Surrogate-model predictions for materials that may not exist

compound & space group & system & method & remark & result \\
\hline
Sn$_4$Cu$_2$Ba$_3$ & P$\bar{6}$2m, #189 & - & ML-r²SCAN & - & estimated energy band gap 0.0 eV \\
NbScO$_4$ & I4$_1$/a, #88 & vacancy on the oxygen sublattice & ML-r2SCAN with HSE06 band edges & further charges may be stable & (0/-) level relative to the valence band maximum 4.4 eV \\
GaN/Zn$_{0.9375}$Mg$_{0.0625}$O heterojunction on GaN(0001) & - & - & ML-HSE06 with spin–orbit coupling & this method failed a lab check & E$_c$(Mg$_{0.0625}$Zn$_{0.9375}$O) - E$_c$(GaN) -0.3 eV \\
In$_4$Rh$_2$YSr & Amm2, #38 & - & ML-r²SCAN & - & elastic shear modulus 30 GPa \\
Ti$_7$Cd$_6$B$_9$Mo$_4$N$_4$ & C2/m, #12 & - & ML-r²SCAN & - & elastic shear modulus 98 GPa \\
Ta$_2$O$_5$ & Cm, #8 & fluorine substituting for oxygen, in the growth that favours it most & ML-r2SCAN with HSE06 band edges & further charges may be stable & defect formation energy with E$_F$ halfway between the VBM and CBM -0.9 eV \\
Au$_2$Ba$_4$N & I4/mmm, #139 & - & ML-r²SCAN & - & elastic shear modulus 13 GPa \\
Cr2B9P13 & R3m & - & ML-HSE & - & estimated energy band gap 0.6 eV \\
BeCsH$_3$(31$\bar{2}$) slab & C2/m, #12 & - & ML-r²SCAN & - & ionisation energy 5.1 eV \\
orthorhombic Y$_3$TaO$_7$(100) on top of hexagonal InN(10$\bar{1}$0) & - & - & ML-r2SCAN+rVV10 & this method failed a lab check & ideal work of separation (W$_{sep}$) 1.6 J/m2 \\
Cd$_{18}$Sr$_2$BaO$_{33}$ & P$\bar{1}$, #2 & - & ML-r2SCAN+U & - & elastic shear modulus 36 GPa \\
a-HfO$_2$ with a largely disordered Ti$_3$Ni metal gate & - & - & ML-r²SCAN & a learned potential made the glass; this method failed a lab check & effective work function (EWF) 3.6 eV \\